Compound, Symmetry, System, Method, Remark, Result
tetragonal Ni6SiTe2, I4mm, -, "ML-r2SCAN, quasi-harmonic to first order", -, mean linear thermal expansion coefficient at 300 K from r2SCAN 13.8 ×10⁻⁶ K⁻¹
Si0.76Al0.24OxNy glass (N/(N+O) = 0.15), -, -, ML-r2SCAN+rVV10, a learned potential made the glass, E_form -2.66 eV atom⁻¹
triclinic Ti15VO32, P1, -, ML-r2SCAN+U, -, electron effective mass 12.5 mₑ
Ca3Tl2N2, I4/mmm, -, ML-DFT-HSE06, -, estimated band-gap energy 0.00 eV
rhombohedral MgLa7Nb8F48, R-3, -, ML-DFT-PBEsol, -, B_0 23.6 GPa
Cu(001)/WB(112) interface, -, -, ML-r2SCAN+rVV10, this method failed a lab check, work of separation 3.58 J/m^2
Si0.55Ca0.31Al0.14O1.62 glass, -, -, ML-r2SCAN with HSE06's shift, a learned potential made the glass; this method failed a lab check, estimated Tauc band gap 6.52 eV
HfNbN2, P4/mmm, (110) surface, ML-DFT-r2SCAN, -, work function Φ 2.48 eV
tetragonal Hf3SnCu, P4/mmm, -, ML-DFT-PBEsol, -, B_0 127 GPa
trigonal PtSe2(0001) contact to orthorhombic BaZnF4(010), -, -, ML-r2SCAN+rVV10 with HSE06 band edges, this method failed a lab check, E_c − E_F at the interface 3.06 eV
amorphous Tm0.7Sr0.3O1.35/1L MoS2 interface, -, -, ML-r2SCAN with hybrid band edges, a learned potential made the glass; this method failed a lab check; 4f levels left out, conduction band lineup (Tm0.7Sr0.3O1.35 measured from MoS2) 3.43 eV
Cu8Ni15SiO32, C2/m, -, ML-r2SCAN+U, -, estimated band-gap energy 0.00 eV